# Predictions of a model fitted to DFT

BaSrLa₂Se₄ [P2/m, No. 10]
functional: ML-r2SCAN+rVV10
reflectance (650 nm): 13 %

Sr₂NiAuN [P4/mmm, No. 123]
functional: ML-DFT-r2SCAN
resistivity times mean free path: 19 ×10⁻¹⁶ Ω m²

RbTaB2O6 [C2]
functional: ML-DFT-r2SCAN
largest longitudinal g: 83 mV m/N

Ra₃Mo₂O₉ [R3̄m, No. 166]
functional: ML-r2SCAN+U
hole density of states mass: 7 m_e

BaPdTiS₃ [P2₁/m, No. 11]
functional: ML-DFT-r2SCAN
elastic constant (C13): 39 GPa

Se₁₄H₈Cl₂O₄ [Pc, No. 7]
functional: ML-r2SCAN + spin-orbit coupling
conduction spin splitting: 5 meV

ScSb₃Pb₁₂Au₄S₂₀ [P1̄, No. 2]
functional: ML-DFT-r2SCAN
hole mass (along c): 0.7 m_e

BaY₂Cu₃S₉ [P1̄, No. 2]
functional: ML-DFT-r2SCAN
Young's modulus: 66 GPa

SnO₂(100) [P4₂/mnm] covered by Sr₂Si(100) [Pnma]
functional: ML-r2SCAN+rVV10 with HSE06 band edges
conduction offset (film less substrate): 1.3 eV

ZrTi₃Zn [P1̄, No. 2]
functional: ML-DFT-r2SCAN
formation energy with spin-orbit coupling: 0.0 eV/atom

CaMg₄Ti₈Cd₃O₂₄ [C2/c, No. 15]
functional: ML-DFT-r2SCAN
Debye temperature of the mean phonon frequency: 716 K

ZrTiRh₈O₁₆ [Fmm2, No. 42]
functional: ML-DFT-r2SCAN
elastic constant (C44): 64 GPa

Mg₄IrCu₃ [P4/mmm, No. 123]
functional: ML-DFT-r2SCAN
formation energy with spin-orbit coupling: -0.2 eV/atom

C₃₀H₃₂N₂O₂S₂Zr₂ [P1̄, No. 2]
functional: ML-r2SCAN+rVV10 shifted to the HSE06 gap
birefringence at long wavelengths: 0.3

Fr₃RbLi₂Ga₂P₄ [Pmc2₁, No. 26]
functional: ML-r2SCAN + spin-orbit coupling
r2SCAN gap with the coupling: 1.1 eV

CaY₂Mg₂O₆(010) surface [Pmn2₁, No. 31]
functional: ML-DFT-r2SCAN
filled surface states above valence top: 0.53 eV

LiNb₂TlTe₂O₁₂ [I4/mcm, No. 140]
functional: ML-r2SCAN + spin-orbit coupling
valence spin splitting: 0.0 meV

GeTcO₄ [Cmmm, No. 65]
functional: ML-DFT-r2SCAN
predicted gap slope with log volume: -0.7 eV

RhSnTaO₆ [Pm, No. 6]
functional: ML-DFT-r2SCAN
cohesive energy with spin-orbit coupling: 5.7 eV/atom

Ag₂MgSnS₄ [I4̄, No. 82], Sb at the Sn position
functional: ML-DFT-HSE06
remark: further charges may be stable
transition level below conduction band (+1/0): 0.7 eV

Ni₇Mn [Pm3̄, No. 200]
functional: ML-DFT-r2SCAN
lead of parallel spins over the best other order: 54 meV per magnetic atom

CaMgPt₃O₈ [Aem2, No. 39]
functional: ML-r2SCAN+U and HSE06
total infrared intensity: 7342 km/mol

AlIr2O6 [P42/mnm]
functional: ML-DFT-r2SCAN
isochoric specific heat at 298 K: 0.31 J/(g K)

Sr₂VO₄F [C2/m, No. 12], N at the O position
functional: ML-DD-RSH-CAM
remark: further charges may be stable
transition level below conduction band (0/-1): 3.5 eV

Cs₂KCa₂F₇ [I4/mmm, No. 139]
functional: ML-r2SCAN shifted to the HSE06 gap
refractive index at 589 nm: 1.5

Tl₄Sn₅S₁₂ [P1̄, No. 2], 300 K
functional: ML-r2SCAN+rVV10
lattice thermal conductivity: 0.5 W/(m K)

Ti₃N₂S [P2/c, No. 13]
functional: ML-DFT-r2SCAN
absorption of a small sphere in water (700 to 1350 nm): 4.0 μm²/μm³

CoSnTe2 [R-3m]
functional: ML-r2SCAN+rVV10
lowest plasma frequency: 2.9 eV

Sr₄Ca₂La₂ScSe₉ [P1, No. 1]
functional: ML-r2SCAN+rVV10
bulk over shear modulus: 1.6

YTi₂Ir₂ [I4/mmm, No. 139]
functional: ML-DFT-r2SCAN
elastic constant (C44): 31 GPa

CaSc₁₀Co₂Cu₂Si₂ [P3̄m1, No. 164]
functional: ML-DFT-r2SCAN
resistivity times mean free path along best axis: 27 ×10⁻¹⁶ Ω m²

ScW₂Ge₃ [R3̄m, No. 166]
functional: ML-DFT-r2SCAN
cohesive energy: 5.4 eV/atom